Estimates, from a fitted model

Columns: ML-estimated E_g [eV]; ML-estimated optical dielectric constant; ML-estimated isotropic shear modulus [GPa]; ML-estimated incompressibility [GPa]
BaCa2Sb2 | 1.7, 7.2, 18.7, 30.4
Ce0.94Eu0.06O2 | 3.1, 5.6, 80, 202
Ag3Al3GeS8 | 2.8, 5.3, 20.3, 47.5
GaSbSe3 [Pnma, No. 62] | 1.6, 9.0, 14.3, 27.4
YOs4P11.52Yb0.48 | 0.29, 17.3, 101, 188
B3BiCo4O10 | 2.7, 3.87, 48.3, 125
Ag0.9K0.1O8RhS2 | 2.5, 3.71, 29.4, 60
AlGaAg2Te4 | 1.7, 7.9, 17.5, 42.7
YMgSO2 | 3.9, 4.26, 56, 105
SrLa0.8Pr1.2O4 [Pna21, No. 33] | 4.8, 4.13, 52, 104
ErO3Y | 5.8, 3.70, 75, 154
EuGeSe4Zn | 2.2, 6.4, 19.4, 38.3
ZnSe0.08S0.92 | 3.4, 5.2, 32.6, 76
Fe1.9Mg0.1O3 | 2.2, 6.2, 74, 201
BeAl1.96Cr0.04O4 | 6.8, 2.95, 156, 239
Ba2Ge2ZnS7 | 3.3, 4.59, 19.2, 42.0
Sr2.9Ca0.1Al3N5 | 3.3, 4.64, 57, 112
Si0.87Sn0.13 | 0.9, 12.8, 54, 87
FeSi0.8Ge0.2 | 0.11, 31.4, 104, 175
Ba0.02Sr0.98Cu2O2 | 3.3, 5.0, 28.1, 81
In4Pt2S9Sn | 1.6, 7.8, 25.4, 62
Zr1.674Hf0.186CuS4 | 1.2, 8.9, 31.2, 91
Lu1.92Pr0.08TeO6 | 4.3, 3.62, 68, 162
Fe2GdInSe5 | 1.0, 9.6, 23.9, 54
Sb2Se3Te | 1.0, 17.8, 14.0, 29.7
BaCu0.04Ag1.96GeS4 [I-42m] | 2.0, 5.8, 17.9, 46.1
NiO0.2S0.8 | 0.68, 10.6, 52, 114
O8PSe2Y | 5.3, 3.47, 32.9, 57
LaCd2.4Zn0.6P3 | 0.72, 12.2, 33.5, 62
Rb2.4K0.6Pr3P4S16 [P-1, No. 2] | 3.1, 4.77, 14.2, 26.3
SeH8C2N4Br2O2 [P21/c, No. 14] | 3.9, 2.98, 6.1, 12.7
Na4Ti2Ge3O12 [R-3] | 4.0, 3.16, 41.4, 80